Surrogate-model predictions

wurtzite ZnO, $\mathrm{Cu_{Zn}}$-$\mathrm{Ag_{Zn}}$ pair by ML-hybrid DFT (HSE06) (remark: shallow levels aren't counted) → charge-state transition level (0/+1) referenced to the VBM 0.27 eV
2H-WS$_2$ [P6$_3$/mmc, No. 194], $\mathrm{K_{i}}$-$\mathrm{V_{W}}$ pair by surrogate hybrid DFT (HSE06) (remark: shallow levels aren't counted) → charge-state transition level (-1/0) referenced to the VBM 0.28 eV
m-HfO$_2$, $\mathrm{N_{i}}$-$\mathrm{Y_{Hf}}$ pair by ML-hybrid DFT (HSE06) (remark: shallow levels aren't counted) → charge-state transition level (+1/+2) referenced to the VBM 1.24 eV
alpha-Al2O3 [R-3c], Fe on Al's site next to Li on Al's site by ML-predicted hybrid DFT (HSE06) (remark: shallow levels aren't counted) → charge-state transition level (-1/0) referenced to the VBM 1.5 eV